Estimates, from a fitted model

# ML-estimated linear thermal expansion coefficient [×10⁻⁶ K⁻¹]; ML-estimated formation enthalpy [eV atom⁻¹]; ML-estimated temperature of fusion [K]; ML-estimated shear modulus [gigapascals]
NaLiS 30 -1.41 1268 24.4
fluorine 44 -0.22 78.0 3.52
KMn(SeO3)2 22 -1.47 914 18.8
Rb2Zr6Pt3O10 11 -2.70 2065 63
NaTlSe2 (No. 33) 22 -0.65 788 11.1
NBr 41 0.23 237 4.25
CuSn4 20 -0.04 547 20.0
NaFeAsO4 14 -1.75 1229 32.0
Al0.63Sc0.37N 4.7 -1.79 2312 92
Ba2Ni 23 -0.06 770 5.3
RbN2.85As0.15 41 -0.01 618 9.2
V0.85P0.15O1.01 12 -2.35 2074 87
NdCoS3 13 -1.44 1465 42.8
SrCoGeO4 11 -2.25 1742 40.7
Ca3CrN4 12 -1.09 1783 44.0
GdBiO3 11 -2.51 1687 42.9
ZnGa2GeS6 9 -0.86 1248 24.5
Mg3.49Y0.01Sb1.18Bi0.82 21 -0.43 1165 15.7
Sm0.96Ca0.04Be13 8 -0.15 1933 118
YbAsO3 10 -2.61 1587 47.7
In0.3Al0.7N (No. 186) 4.3 -1.13 2238 100
Lu1.92Yb0.08O3 7.7 -3.92 2699 74
Ga13Cu7 18 -0.12 684 42.5
CoZrF7 23 -3.16 902 19.2